Estimated by a model fitted to DFT

{"formula": "hexagonal lanthana", "case": "Feᵢ-Sr_La pair", "xc": "estimated DFT-HSE06", "pairing energy for (Sr_La–Feᵢ)³⁺ formed from Sr_La⁻ + Feᵢ⁴⁺ (energy cost of separating the pair) [eV]": 0.9}
{"formula": "beta-Si3N4", "sg": "P63/m", "case": "Ti on Si's site next to Y on Si's site", "xc": "surrogate DFT-HSE06", "pairing energy for (Ti_Si–Y_Si)⁺ formed from Ti_Si⁰ + Y_Si⁺ (energy cost of separating the pair) [eV]": 0.43}
{"formula": "gallium nitride (GaN)", "case": "Y_Ga-C_Ga pair", "xc": "ML-DFT-HSE06", "pairing energy for (C_Ga–Y_Ga)⁺ formed from C_Ga⁺ + Y_Ga⁰ (energy cost of separating the pair) [eV]": 0.6}
{"formula": "2H-molybdenum disulphide", "case": "Niᵢ-Sn_Mo pair", "xc": "estimated DFT-HSE06", "pairing energy for (Sn_Mo–Niᵢ)⁰ formed from Sn_Mo⁻ + Niᵢ⁺ (energy cost of separating the pair) [eV]": 0.8}
{"formula": "germanium (Ge)", "case": "Fᵢ-B_Ge pair", "xc": "surrogate DFT-HSE06", "pairing energy for neutral defects (energy cost of separating the pair) [eV]": 0.96}
{"formula": "4H-silicon carbide", "case": "Cᵢ-F_C pair", "xc": "surrogate DFT-HSE06", "pairing energy for Fermi level at the conduction band minimum (energy cost of separating the pair) [eV]": 4.42}
{"formula": "monoclinic ZrO2", "sg": "P21/c", "case": "Ti on Zr's site next to Ti on Zr's site", "xc": "surrogate DFT-HSE06", "remark": "shallow levels aren't counted", "E(+/0) - E_VBM [eV]": 0.45}
{"formula": "monoclinic hafnia", "case": "P_O-Lu_Hf pair", "xc": "ML-predicted DFT-HSE06", "remark": "shallow levels aren't counted", "E(4+/2+) - E_VBM [eV]": 2.17}